# Learned estimates of DFT results for known or invented materials (not simulated directly)

Calculations on a vacant Ga site (VGa) in Ca$_{15}$Tl$_{3}$GaAs$_{10}$ (space group P-43m) (in the growth regime where the defect forms most readily) with ML-r2SCAN+rVV10 with HSE06 band edges (remark: further charges may be stable) yield a formation energy with Fermi level in mid gap of 0.9 eV.
Calculations on a vacant S site (VS) in AgYS$_{2}$ (space group R-3m) (in the growth regime where the defect forms most readily) with ML-r2SCAN+rVV10 with HSE06 band edges (remark: further charges may be stable) yield a formation energy with Fermi level in mid gap of 3.0 eV.
With ML-r2SCAN with HSE06 band edges, we obtain for interstitial Se in TlBSe3 (space group Cc) (in the growth that favours it most) (remark: further charges may be stable) a formation energy with Fermi level in mid gap of 0.7 eV.
Calculations on interstitial Mn in Cd5ZnO6 (space group C2/m) with an ML model of the study of a defect (r2SCAN, against HSE06's band edges) (remark: further charges may be stable) yield a defect's formation energy in mid-gap, under the growth that favours it of -1.3 eV.
With ML-r2SCAN with HSE06 band edges, we obtain for an O interstitial (O$_{i}$) in Ra$_{4}$HfTi$_{2}$O$_{10}$ (space group Cmce) (in the growth regime where the defect forms most readily) (remark: further charges may be stable) a formation energy with Fermi level in mid gap of 1.6 eV.
With an ML model of the study of a defect (r2SCAN, against HSE06's band edges), we obtain for As at an interstitial site (As$_{i}$) in MgCd$_{3}$O$_{4}$ (space group P-43m) (remark: further charges may be stable) a defect's formation energy in mid-gap, under the growth that favours it of 0.4 eV.
Calculations on Nd at the Sr position (NdSr) in Li$_{2}$SrGeO$_{4}$ (space group I-42m) (in the growth regime where the defect forms most readily) with ML-r2SCAN with HSE06 band edges (remark: further charges may be stable) yield a formation energy with Fermi level in mid gap of -0.4 eV.
Calculations on a Cl interstitial (Cl$_{i}$) in RbBaCuCl$_{4}$ (space group P2$_{1}$/m) (in the growth regime where the defect forms most readily) with ML-r2SCAN+rVV10 with HSE06 band edges (remark: further charges may be stable) yield a formation energy with Fermi level in mid gap of 0.5 eV.
With ML-r2SCAN with HSE06 band edges, we obtain for a vacant Zn site (VZn) in ZnGa$_{2}$O$_{4}$ (space group P4$_{1}$22) (in the growth regime where the defect forms most readily) (remark: further charges may be stable) a formation energy with Fermi level in mid gap of 3.2 eV.
With ML-r2SCAN with HSE06 band edges, we obtain for a Se interstitial (Se$_{i}$) in ZnMg$_{3}$Se$_{4}$ (space group P-43m) (in the growth regime where the defect forms most readily) (remark: further charges may be stable) a formation energy with Fermi level in mid gap of 1.5 eV.
Calculations on P at the Te position (PTe) in Al$_{6}$BiSb$_{2}$Te$_{12}$ (space group P2$_{1}$/c) (in the growth regime where the defect forms most readily) with ML-r2SCAN+rVV10 with HSE06 band edges (remark: further charges may be stable) yield a formation energy with Fermi level in mid gap of 0.6 eV.
With ML-r2SCAN with HSE06 band edges, we obtain for interstitial Co in ZnSnO3 (space group R3c) (in the growth that favours it most) (remark: further charges may be stable) a formation energy with Fermi level in mid gap of -0.7 eV.